Formula & Space group & System & Theory & Result \\
\hline
ZnZrTa2O8 & P2 & - & ML-r2SCAN & mean lattice thermal conductivity with one isotope of each element at 300 K by the Boltzmann equation in r2SCAN 3.9 W/(m K) \\
In6TeO12 & R-3 & - & ML-r2SCAN & mean lattice thermal conductivity with one isotope of each element at 300 K by the Boltzmann equation in r2SCAN 5.2 W/(m K) \\
Ca2InGaON2 & Pnma & temperature: 300 & ML-r2SCAN & mean lattice thermal conductivity with one isotope of each element at 300 K by the Boltzmann equation in r2SCAN 6.8 W/(m K) \\
Ba$_2$SiO$_4$ & Pnma & - & ML-r2SCAN & mean lattice thermal conductivity with one isotope of each element at 300 K by the Boltzmann equation in r2SCAN 1.18 W/(m K) \\
Be$_2$BPSe$_2$ & Cmc2$_1$ & temperature: 300 & ML-r2SCAN & mean lattice thermal conductivity with one isotope of each element at 300 K by the Boltzmann equation in r2SCAN 91 W/(m K) \\
La$_2$Si$_3$Mo$_3$O$_{18}$ & Pba2 & calculated at 300 K & ML-r2SCAN & isotopically pure lattice thermal conductivity 0.93 W/(m K) \\
Ca$_2$MgBi$_6$O$_{12}$ & R-3m & - & ML-r2SCAN+rVV10 & mean lattice thermal conductivity with one isotope of each element at 300 K by the Boltzmann equation in r2SCAN 2.31 W/(m K) \\
Ca$_{12}$Ga$_{14}$O$_{33}$ & P2$_1$/c & calculated at 300 K & ML-r2SCAN & isotopically pure lattice thermal conductivity 2.30 W/(m K) \\